Neural-network predictions for known or invented materials (not first-principles results):

## monolayer BiOI on CoSi2(110)
ML-r²SCAN+rVV10 with HSE06 band edges results
remark: this method failed a lab check
electron Schottky barrier: -0.26 eV

## TiS3 monolayer in contact with Cr(110)
ML-r²SCAN+rVV10 with HSE06 band edges results
remark: this method failed a lab check
electron Schottky barrier: -0.05 eV

## monolayer SnSe on Al(100)
ML-r²SCAN+rVV10 with HSE06 band edges results
remark: this method failed a lab check
electron Schottky barrier: 0.70 eV

## Sb2Te3 monolayer in contact with VSe2
ML-r²SCAN+rVV10 with HSE06 band edges results
remark: this method failed a lab check
electron Schottky barrier: 0.42 eV